Pnma LaScO3(100) on I41/amd TiO2(112) by ML-r2SCAN+rVV10 with HSE06 band edges → band offset CBM(LaScO3) − CBM(TiO2) 2.41 eV
P3121 GeO2 (10-10)/P42/mnm MgF2 (100) junction by ML-r2SCAN+rVV10 with HSE06 band edges → band offset CBM(GeO2) − CBM(MgF2) -2.45 eV
C2/m Al2O3 (100)/Immm Li2PdO2 (001) junction by ML-r2SCAN+rVV10 with HSE06 band edges → band offset CBM(Al2O3) − CBM(Li2PdO2) 1.83 eV
F-43m CuBr (100)/F-43m InP (100) junction, coincidence cell 2 by ML-r2SCAN+rVV10 with HSE06 band edges → band offset CBM(CuBr) − CBM(InP) 0.96 eV
Fm-3m LiBr (100)/Imma Zn2SnO4 (010) [spinel (110)] junction by ML-r2SCAN+rVV10 with HSE06 band edges → band offset CBM(LiBr) − CBM(Zn2SnO4) 3.67 eV
P42/mnm MnF2 (100)/P21/c TaON (100) junction by ML-r2SCAN+rVV10 with HSE06 band edges → band offset CBM(MnF2) − CBM(TaON) 1.72 eV
Fm-3m LiBr (110)/Pbam PbZrO3 (011) junction by ML-r2SCAN+rVV10 with HSE06 band edges → band offset CBM(LiBr) − CBM(PbZrO3) 2.19 eV
P-43m Cu3NbSe4 (100)/P63/mmc MoTe2 (0001) junction by ML-r2SCAN+rVV10 with HSE06 band edges → band offset CBM(Cu3NbSe4) − CBM(MoTe2) 0.96 eV